Sc20Zn5Cd4Cu6Ru5 [P-6m2] was studied in ML-r2SCAN, where its modulus of elasticity equals 96 GPa. Within ML-r2SCAN, tetragonal SrMg4Au5 [P4/mmm] is found to have a modulus of elasticity of 75 GPa. Within ML-r2SCAN, orthorhombic LaBeH5 [Imm2] is found to have a modulus of elasticity of 114 GPa. Within ML-r2SCAN+rVV10, triclinic C12H16O6 [P-1] is found to have a modulus of elasticity of 16.7 GPa. tetragonal BaNiSi [P4/nmm] was studied in ML-r2SCAN, where its modulus of elasticity equals 34.4 GPa. tetragonal Ca2Pt3CuGe4 [P-4m2] was studied in ML-r2SCAN, where its modulus of elasticity equals 78 GPa. Zr9Se2 [I41/amd] was studied in ML-r2SCAN, where its modulus of elasticity equals 127 GPa. Within ML-r2SCAN, triclinic Ti5BeCd3O12 [P1] is found to have a modulus of elasticity of 134 GPa.